Neural-network predictions for materials that may not exist (not calculations):

Crystal  Space group  System  Functional  Remark  Result
ZnGaSbTe  P-1  -  ML-DFT-r2SCAN  -  optical dielectric constant calculated with r2SCAN 11.2
Ba10Hf8UPdO31  C2/m  substitutional F impurity at the O site, at the chemical potential limit most favorable to the defect  ML-r2SCAN with HSE06 band edges  further charges may be stable  formation energy with the Fermi level at midgap 0.28 eV
Sr2AgCuSe2F2  P-4m2  interstitial Sr, at the chemical potential limit most favorable to the defect  ML-r2SCAN with HSE06 band edges  further charges may be stable  formation energy with the Fermi level at midgap 5.09 eV
bilayer Sn5Te2I6  -  -  ML-r2SCAN+rVV10  this method failed a lab check  work of separation W_sep 0.229 J/m2
ScNiSi/GaAs(001)  -  -  ML-DFT-r2SCAN  -  specific interfacial energy 0.33 J/m2
Na2OsF6  P-31m  -  ML-GW (G₀W₀@r2SCAN)  -  predicted bandgap energy 3.84 eV
interface of In0.5Ga0.5As0.25P0.75 with In0.25Ga0.75As0.1875P0.8125 on Ge(110)  -  -  ML-HSE06 with spin–orbit coupling  this method failed a lab check  barrier height for electrons going from the first layer to the second layer 0.10 eV
interface of β-Ga1.5In0.5O3 with β-AlGa0.75In0.25O3 on β-Al0.25In0.25Ga1.5O3(−201)  -  -  an ML model of a dielectric-dependent hybrid with spin–orbit coupling  this method failed a lab check  barrier height for holes going from the first layer to the second layer 0.36 eV
Ce2Nd2ScAl3O12  C2/m  -  ML-r2SCAN+U  -  effective mass of electrons 5.0 mₑ
Ta(110) on top of TeO2(100)  -  -  ML-r2SCAN+rVV10 with HSE06 band edges  -  electron injection barrier 1.76 eV
BiCuZrS4  Imma  Bi vacancy, in the growth that favours it most  ML-r2SCAN with HSE06 band edges  further charges may be stable  formation energy with the Fermi level at midgap 1.32 eV
ZrNb2O5  P-62m  -  ML-r2SCAN+rVV10  -  predicted bandgap energy 0.56 eV
LiBa4Sn3S10Cl  P63  -  ML-r2SCAN+rVV10  -  effective mass of electrons 0.61 mₑ
1T-TaS2/single-layer MoS2 contact  -  -  ML-r2SCAN+rVV10  -  ideal work of separation (unrelaxed) 0.31 J/m2
MgVBr3Cl3  P1  -  ML-r2SCAN+U+rVV10  -  effective mass of electrons 4.2 mₑ
ZnO  P63mc  Mn on Zn's site  ML-r2SCAN with HSE06 band edges  further charges may be stable  trap level Et − Ev (+/0) 1.27 eV
amorphous S91Ti9 oxynitride with 16% N  -  -  ML-DFT-r2SCAN  a learned potential made the glass  predicted bandgap energy with band tails included 2.30 eV
Zn3Sb2P4  Pmna  -  ML-DFT-r2SCAN  -  shear modulus μ 34.8 GPa
Ga0.94Na0.06O0.162N0.852 glass  -  -  ML-DFT-r2SCAN  a learned potential made the glass  DC dielectric constant 11.8
Ba3NdMn4O12  Pm  -  ML-r2SCAN+U  -  effective mass of electrons 3.1 mₑ
Ge29S30Te37Se4 glass  -  -  ML-DFT-r2SCAN  a learned potential made the glass  DC dielectric constant 13.8
Zn18Se75S7 glass  -  -  ML-DFT-r2SCAN  a learned potential made the glass  DC dielectric constant 10.2
Si0.85La0.08B0.07O1.065N0.573 glass  -  -  ML-r2SCAN+rVV10  a learned potential made the glass  formation energy per atom (E_form) -2.26 eV per atom
Gd3Ga6Au2  P63mc  -  ML-DFT-PBEsol  -  electron-phonon resistivity at 300 K 57 μΩ cm